Machine-learning estimates for known or invented materials (not calculations):

| Compound | Space group | Functional | Ionization potential [eV] |
|---|---|---|---|
| Na4ZrS4(001) surface | I-42m | ML-r²SCAN | 5.36 |